Properties predicted by machine learning for materials that may not exist (not first-principles results):

[ML-r²SCAN] monoclinic C8H9BrN2O(101) (P21), from the bulk band edges: ionization potential = 5.9 eV
[ML-HSE06 with spin–orbit coupling] interface of In0.5625Al0.1875Ga0.25As with Al0.875Ga0.125As0.9375Sb0.0625 on InP(001) (remark: this method failed a lab check): valence-band edge of In0.5625Al0.1875Ga0.25As above that of Al0.875Ga0.125As0.9375Sb0.0625 = 0.1 eV
[ML-HSE] hexagonal AlN (aluminum nitride) (P63mc), O_N defect (remark: further charges may be stable): (+/0) donor level above the valence band = 5.2 eV
[ML-r²SCAN] tetragonal Al14 Fe3 Mn3 Nb22 Zn2 (I4mm): E_form = -0.2 eV/atom